Estimates only: a machine-learned model predicted what each named method would give, and no value below is a calculation or measurement. Some random noise has been added.

When Rh(111) bonded to LiF(001) (rock salt structure) with 1.0e15 atoms/cm² of B in between (remark: this method failed a lab check: a work of adhesion's change between two substrates) is treated with estimated r2SCAN+rVV10, the work of adhesion (energy per area to part the interface into relaxed surfaces, leaving the impurity where the energy is lower) is 0.2 J/m².
The short answer is that the estimated r2SCAN+rVV10 relaxed work of separation (impurity left on the energetically preferred surface) for the Cu(001)/TiO2-ended BaTiO3(001) (cubic perovskite structure) junction incorporating 12.6 atoms/nm² of B (remark: this method failed a lab check: a work of adhesion's change between two substrates) is 1.4 J/m².
Our estimated r2SCAN estimate of the relaxed work of separation for the Rh(111)/X1 oxyorthosilicate-type La2SiO5(100) junction incorporating B at a coverage of 0.59 ML (remark: not checked against measurements) is 1.7 J/m2.
Estimated work of separation (relaxed separated slabs minus the joined interface, per unit area, with the impurity on its preferred side) for the NiAl(110)/CoSi2(111) (fluorite structure) stack with 1.0e15 atoms/cm² of S between the layers (remark: not checked against measurements) (estimated r2SCAN): 0.9 J/m².
